Surrogate-model predictions

Crystal; Space group; Case; Theory; Result
3C-SiC; F-43m; complex of an Au_Si substitution and an indium atom occupying a silicon site; estimated HSE06; complex binding energy for total charge -3 -0.66 eV
ferroelectric orthorhombic HfO2; -; substitutional Ag on the Hf site as a nearest neighbour of substitutional P on the Hf site; ML-predicted HSE06; pair binding energy at total charge 0 1.03 eV